Estimated by a model fitted to DFT

Calculations on the P4/mbm YB<sub>4</sub> (001)/I4/mmm BaO<sub>2</sub> (110) interface with ML-r²SCAN+rVV10 (remark: this method failed a lab check: work of separation) yield a work of interfacial separation of 2.22 J m-2.
With ML-r²SCAN+rVV10, we obtain for Al<sub>3</sub>Sc (111) on a HfGeO<sub>4</sub> (001) substrate (remark: this method failed a lab check: a work of adhesion's change between two substrates) a work of separation (WoS) of 1.49 J m-2.
With ML-r²SCAN+rVV10, we obtain for the P6<sub>3</sub>22 Ni<sub>3</sub>N (10-11)/Pm-3m Ni<sub>3</sub>Ge (110) interface a work of interfacial separation of 4.28 J m-2.
Calculations on In(101) on BeAl2O4(100) (olivine structure) with ML-r²SCAN+rVV10 (remark: this method failed a lab check: a work of adhesion's change between two substrates) yield a work of separation (WoS) of 1.12 J m-2.
Calculations on Fe (110) on a KMgF<sub>3</sub> (110) substrate with ML-r²SCAN+rVV10 (remark: this method failed a lab check: a work of adhesion's change between two substrates) yield a work of separation (WoS) of 0.7 J m-2.
Calculations on the Pm-3m SrHg (111)/R3m BaTiO<sub>3</sub> (11-20) interface with ML-r²SCAN+rVV10 (remark: this method failed a lab check: work of separation) yield a work of interfacial separation of 1.06 J m-2.
With ML-r²SCAN+rVV10, we obtain for the P4<sub>2</sub>/mnm IrO<sub>2</sub> (110)/P2<sub>1</sub>/m Ta<sub>2</sub>Se<sub>3</sub> (10-1) interface a work of interfacial separation of 1 J m-2.
Calculations on Fd-3m Ge(110) on Fm-3m NaH(100) with ML-r²SCAN+rVV10 yield a work of interfacial separation of 0.53 J m-2.
Calculations on the Cmcm SrSn (001)/P6<sub>3</sub>/mmc Mg (10-10) interface with ML-r²SCAN+rVV10 yield a work of interfacial separation of 1.09 J m-2.
Calculations on Pm-3m Ca3SnO(110) on F-43m BAs(110) with ML-r²SCAN+rVV10 yield a work of interfacial separation of 1.06 J m-2.
Calculations on P-6m2 MoP(10-10) on I4/mcm V5Si3(110) with ML-r²SCAN+rVV10 yield a work of interfacial separation of 4.22 J m-2.
With ML-r²SCAN+rVV10, we obtain for the Fd-3m LaNi<sub>2</sub> (111)/P6<sub>3</sub>/mcm Hf<sub>5</sub>Ge<sub>3</sub> (0001) interface a work of interfacial separation of 3.14 J m-2.